Estimated by a model fitted to DFT

wurtzite AlN (No. 186), tungsten substituting for aluminum next to magnesium substituting for aluminum; ML-hybrid DFT (HSE06); pair binding energy (> 0 is attractive) for (Mg(Al)–W(Al))^× formed from Mg(Al)′ + W(Al)^• 0.57 eV
monoclinic ZrO2, zinc substituting for zirconium next to indium substituting for zirconium; surrogate hybrid DFT (HSE06); pair binding energy (> 0 is attractive) for (In(Zr)–Zn(Zr))^× formed from In(Zr)^× + Zn(Zr)^× 0.99 eV
2H-MoS2 (No. 194), sodium substituting for molybdenum next to potassium substituting for molybdenum; ML-predicted hybrid DFT (HSE06) (remark: shallow levels aren't counted); trap level Et − Ev (−/2−) 0.64 eV
wurtzite BeO, yttrium substituting for beryllium next to tantalum substituting for beryllium; ML-hybrid DFT (HSE06); pair binding energy (> 0 is attractive) for (Ta(Be)–Y(Be))′′′ formed from Ta(Be)′′ + Y(Be)′ 1.17 eV
diamond cubic Si (No. 227), substitutional phosphorus next to substitutional carbon; estimated hybrid DFT (HSE06); pair binding energy (> 0 is attractive) for (C(Si)–P(Si))′ formed from C(Si)^× + P(Si)^• + 2 e⁻ 0.17 eV
4H-SiC, sulfur substituting for carbon next to beryllium substituting for carbon; surrogate hybrid DFT (HSE06); pair binding energy (> 0 is attractive) for (Be(C)–S(C))^• formed from Be(C)′ + S(C)^•• 1.29 eV
monoclinic HfO2 (No. 14), interstitial cobalt atom next to sulfur substituting for oxygen; surrogate hybrid DFT (HSE06); pair binding energy (> 0 is attractive) for (S(O)–Co(i))^× formed from S(O)^× + Co(i)^× 0.44 eV
zinc-blende CdTe (No. 216), interstitial palladium diffusion, +2 charge state; surrogate DFT (r2SCAN); migration barrier 0.57 eV
bixbyite In2O3 (No. 206), tin substituting for indium next to calcium substituting for indium; ML-estimated hybrid DFT (HSE06); pair binding energy (> 0 is attractive) for EF at midgap 0.47 eV
zinc-blende ZnS (No. 216), migration of the Zr(Zn)–v(Zn) pair, neutral; surrogate DFT (r2SCAN); migration barrier 1.54 eV
cubic BAs (F-43m), Ag on B's site next to C on As's site; ML-predicted hybrid DFT (HSE06); pair binding energy (> 0 is attractive) for (Ag(B)–C(As))′ formed from Ag(B)^× + C(As)′ 0.96 eV
beta-Ga2O3 (No. 12), niobium substituting for gallium next to fluorine substituting for oxygen; ML-predicted hybrid DFT (HSE06); pair binding energy (> 0 is attractive) for (F(O)–Nb(Ga))^•• formed from F(O)^• + Nb(Ga)^• -0.54 eV
monoclinic ordered Hf0.5Zr0.5O2 (No. 7), sodium substituting for zirconium next to manganese substituting for zirconium, compositionally ordered alloy; ML-predicted hybrid DFT (HSE06); pair binding energy (> 0 is attractive) for (Mn(Zr)–Na(Zr))^× formed from Mn(Zr)^• + Na(Zr)′ 0.8 eV
zinc-blende GaAs, interstitial iron atom next to zinc substituting for gallium; ML-estimated hybrid DFT (HSE06); pair binding energy (> 0 is attractive) for neutral defects 1.25 eV
monoclinic Ga1 In1 O4 Zn1 (No. 10), phosphorus substituting for indium next to boron substituting for zinc, compositionally ordered alloy; ML-estimated hybrid DFT (HSE06); pair binding energy (> 0 is attractive) for (B(Zn)–P(In))^••• formed from B(Zn)^• + P(In)^•• -0.05 eV
zinc-blende AlAs (No. 216), zirconium substituting for aluminum next to scandium substituting for aluminum; ML-estimated hybrid DFT (HSE06) (remark: shallow levels aren't counted); trap level Et − Ev (0/−) 2.03 eV